Within ML-r²SCAN+rVV10, the Cu₃Au(111)/TaSi₂(101̄1) interface (remark: this method failed a lab check) is found to have a work of separation of 2.98 J/m².

Within ML-r²SCAN+rVV10, the CuZn(110)/anatase-structured TiO₂(001) interface (remark: this method failed a lab check) is found to have a work of separation of 0.90 J/m².

Re(0001) on TiN(001) (rock salt structure) was studied in ML-r²SCAN+rVV10 (remark: this method failed a lab check), where its work of separation equals 2.77 J/m².

the Al₃Sc(111)/Zr-terminated SrZrO₃(010) interface was studied in ML-r²SCAN+rVV10 (remark: this method failed a lab check), where its work of separation equals 1.24 J/m².